Estimates, from a fitted model

For each compound: ML-estimated room-temperature resistivity [μΩ·cm]; ML-estimated thermal conductivity [W/(m K)]; ML-estimated volume per atom [Å³]; ML-estimated bulk modulus [GPa]; ML-estimated Debye temperature θ_D [kelvins]
Nd₀.₂Sm₀.₈TiSi: 151, 5.2, 21.0, 80, 336
Cs₃Ti₇: 135, 4.8, 32.7, 20.0, 155
La₃NiCuB₂N₂.₉₂: 71, 13, 14.68, 127, 330
Na2AlRe2: 73, 14, 19.29, 82, 255
LuFe₂Ga₂: 89, 12, 15.92, 105, 299
DyNi₀.₁₆Fe₁.₈₄Ge₂: 228, 6.1, 16.33, 107, 335
CeGa₃Au: 38.6, 21, 20.0, 89, 260
Mg₂Ni₁₁: 13.9, 57, 12.08, 153, 429
ErP₁₂Os₄: 398, 6.3, 15.26, 196, 487
Hf₂InC₀.₉Ta₀.₁: 24.9, 34, 17.56, 149, 348
CrFeCo: 47.1, 26, 11.72, 176, 461
ScSi₁₂: 48.9, 21, 18.54, 91, 566
Ti₆N₅: 60, 25, 10.38, 251, 766
Fe₄P₂Rh (P4₂/mnm): 171, 7.3, 11.95, 163, 395
Ni₂As: 66, 14, 12.21, 165, 298
Nd₀.₁₉Ce₀.₈₁: 102, 8, 33.6, 23.2, 138